At the ML model of the study of adsorption in HSE06 (starting from r²SCAN's structures) level, orthorhombic ReTi3P9C3(010) surface in #71 shows an adsorption energy E_ads of Cl at the HSE06 level of -0.86 eV.

At the ML-RPBE level, orthorhombic GaPtSc(101) surface in #62 shows an adsorption energy of atomic sulfur at the GGA-RPBE level of -2.02 eV.

According to an ML model of the study of adsorption in HSE06 (starting from r²SCAN+rVV10's structures), orthorhombic BiSiSe3(001) surface in #62 has a H2O adsorption energy (HSE06) of -0.26 eV.

At the ML-DFT-r2SCAN level, orthorhombic ordered Pd2In0.5Al0.5(010) surface in #26 shows an OOH adsorption energy (r2SCAN) of 3.48 eV.

According to ML-RPBE, the (021) surface of AgBi2TePd6Pb2 in Cmcm has an energy of adsorption of OOH (GGA-RPBE) of 3.95 eV.

According to an ML model of the study of adsorption in HSE06+D4 (starting from r²SCAN's structures), monoclinic SnSe4(100) surface in #14 has a ΔE_ads of H (HSE06-D4) of 0.55 eV.

At the ML-DFT-r2SCAN level, trigonal Bi2RuIn(11-21) surface in #164 shows an OH adsorption energy (r2SCAN) of -0.12 eV.

According to ML-RPBE, hexagonal CuGdGe(30-31) surface in #194 has an adsorption energy of atomic hydrogen at the GGA-RPBE level of -0.85 eV.